Calculated results with some random noise added

With approximate r2SCAN, we obtain for N interstitial [-3] in HfO2 (monoclinic) (remark: The r2SCAN search in 96 sites also met a path whose top is at only about 1.3 eV) a migration barrier (within the (1 0 0) plane) of 2.48 eV.

Calculations on interstitial Cr atoms, q = 0 in BN (hexagonal) with approximate r2SCAN (remark: At the highest saddle the closed shell isn't the lowest electronic state; If the spin changes on the way, to 4 unpaired electrons, the barrier in r2SCAN could be as low as 0.35 eV; If the spin changes on the way, to 4 unpaired electrons, the barrier in HSE06 could be as low as 0.19 eV; If the spin changes on the way, to 2 unpaired electrons, the barrier in r2SCAN in the smaller cell could be as low as 1.31 eV) yield a rate-limiting migration barrier (within the (0 0 1) plane) of 2.06 eV.